# Output of a DFT surrogate for materials that may not exist

## KAsF6 (space group R-3m), O on F's site
ML-HSE06 results
remark: further charges may be stable
transition level above valence band (0/-1): 4.78 eV

## La2Hf2O7(110) on top of zinc-blende AlN(111)A
ML-r2SCAN+rVV10 with HSE06 band edges results
valence offset (film less substrate): -0.98 eV